ScTi5Rh3 [C2/m], neutral Rh vacancy / ML-r2SCAN / change in total cell magnetization due to one vacancy: 0.011 μ_B
Ho4HfTa7N12 [P-31m], neutral missing N atom (v_N) / ML-r2SCAN (remark: 4f moments left out) / change in total cell magnetization due to one vacancy: 0.001 μ_B
TaGaNiSb [P-62m], neutral Sb vacancy / ML-r2SCAN / change in total cell magnetization due to one vacancy: 0.000 μ_B
Be3Si2Ag6SnS12 [R3m], neutral missing Ag atom (v_Ag) / ML-r2SCAN / change in total cell magnetization due to one vacancy: -0.001 μ_B